Calculated results with some random noise added

Formula	Space group	System	Theory	Remark	Result
wurtzite AlN	-	single O atom replacing N immediately neighbouring one C atom in place of a host N atom	approximate HSE06	-	fixed-charge binding energy for C_N(-1) + O_N(-1) → C_N–O_N(-2) -0.16 eV
monoclinic HfO2	P21/c	complex of a C_O substitution and F replacing an O atom	approximate HSE06	-	defect-pair binding energy for C_O(-2) + F_O(+1) → C_O–F_O(-1) 0.38 eV
monoclinic ZrO2	P21/c	La_Zr-Nb_Zr complex	approximate HSE06	-	binding energy of the -2 complex -0.49 eV
cubic BN	-	Mg on the B site paired with the B vacancy	approximate HSE06	Mg_B–v_B(-4) may not be converged; Mg_B–v_B can rearrange into a lower defect	ε(-3/-4) above the valence band maximum 4.53 eV
rock-salt MgO	-	Al_Mg-Li_Mg complex	approximate HSE06	-	binding energy (attraction positive) for Al_Mg(+1) + Li_Mg(-1) → Al_Mg–Li_Mg(0) 0.35 eV
hexagonal La2O3	-	first-neighbour pair formed by Y on the La sublattice and N substituting for O	approximate HSE06	the host may rearrange around N_O–Y_La(+4); N_O(+4) may not be converged	energy released by the reaction N_O(+4) + Y_La(0) → N_O–Y_La(+4) 0.01 eV
wurtzite ZnO	-	Li on the Zn site next to Si on the Zn site	approximate HSE06	a level of Li_Zn(0) may be missing; Li_Zn probably holds its hole too weakly here	binding energy (positive if they attract) (between neutral defects) 3.76 eV
β-Ga2O3	-	Al on Ga's site next to a vacancy of Ga	approximate HSE06	Al_Ga–v_Ga(+1) can rearrange into a lower defect; Al_Ga–v_Ga can rearrange into a lower defect	ε(+1/0) above the valence band maximum 1.08 eV
α-Al2O3	R-3c	Sn in place of one Al atom	approximate HSE06	-	+1/-1 transition level relative to the CBM (downward) 2.19 eV
4H-SiC	P63mc	B-on-Si substitution with one N atom in place of a host C atom as its nearest neighbour	approximate HSE06	-	binding energy with the Fermi level at the conduction band's bottom 1.17 eV
Si3N4	-	La on interstitial sites carrying total charge +3, β-phase	approximate r2SCAN	-	migration barrier (along [0 0 1]) 0.03 eV
hexagonal GaN	-	As_N-Fe_Ga pair	approximate HSE06	-	reaction energy gain for As_N(0) + Fe_Ga(-1) → As_N–Fe_Ga(-1) 0.1 eV
α-quartz SiO2	-	C_O substitution paired with substitutional Zr on the Si sublattice	approximate HSE06	C_O–Zr_Si(-2) has rearranged away from the named sites	pair binding energy for a Fermi level at the conduction band's bottom 1.1 eV
germanium	-	B_Ge substitution next to C replacing a Ge atom	approximate HSE06	-	binding energy (positive if they attract) (between neutral defects) -0.87 eV
bixbyite In2O3	-	magnesium substituting for indium next to magnesium substituting for indium	approximate HSE06	-	energy released by the reaction Mg_In(0) + Mg_In(0) → Mg_In–Mg_In(0) 1.36 eV
2H-WSe2	-	vacancy on the tungsten site	approximate HSE06	at or just beyond a band edge in HSE06	(+1/0) level measured from the valence band maximum -0.19 eV
tetragonal SrTiO3	-	La at a site normally held by Sr and Sc occupying one Ti site on neighbouring sites	approximate HSE06	sensitive to the host's soft mode; the perfect host can distort, which the reference lacks	binding energy (positive if they attract) (Fermi level at the conduction band's bottom) 0.12 eV
bulk 2H-MoS2	-	one O atom in place of a host S atom paired with P on the S sublattice at nearest-neighbour distance	approximate HSE06	-	binding energy (positive if they attract) (O_S(0) + P_S(-1) → O_S–P_S(-1)) 0.11 eV
InGaZnO4	P2/m	vacant zinc site beside nitrogen on the oxygen site, an ordered alloy	approximate HSE06	N_O–v_Zn(+2) can rearrange into a lower defect; the host may rearrange around N_O–v_Zn(+2); the host may rearrange around N_O–v_Zn(+1); N_O–v_Zn can rearrange into a lower defect	transition level above valence band (+2/+1) 1.04 eV
rhombohedral LaAlO3	R-3c	Hf_Al-N_O pair	approximate HSE06	Hf_Al–N_O(+5) is lower with its parts further apart; Hf_Al–N_O(+5) may not be converged; Hf_Al–N_O(+4) has rearranged away from the named sites; Hf_Al–N_O(+4) may not be converged	+5/+4 ionization level above the VBM 0.06 eV
cubic Sc2O3	Ia-3	1NN complex of the N_O substitutional defect with Zr at a site normally held by Sc	approximate HSE06	-	transition level for +1/0 relative to the VBM 1.35 eV
diamond	-	complex of beryllium replacing a carbon atom and oxygen replacing a carbon atom	approximate HSE06	-	pair binding energy for a Fermi level at the conduction band's bottom 1.6 eV
SiGe	F-43m	interstitial Na diffusion, ordered zinc-blende, charge +1	approximate HSE06	-	rate-limiting migration barrier (in all three dimensions) 1.39 eV
zinc-blende InP	-	P_In-V_In complex	approximate HSE06	P_In–v_In(+1) can rearrange into a lower defect; P_In–v_In can rearrange into a lower defect	transition level above valence band (+1/0) -0.02 eV